# A fitted model's guesses for known or invented materials

C replacing O in Ac$_3$InO$_6$ (No. 148) was studied in ML-r²SCAN with HSE06 band edges (remark: further charges may be stable), where its ε(0/−1) − E$_v$ equals 3.0 eV.

A S antisite on the Hg site in HgS (mercury sulfide) (No. 186) was studied in ML-r²SCAN with HSE06 band edges (remark: further charges may be stable), where its ε(0/−1) − E$_v$ equals 0.7 eV.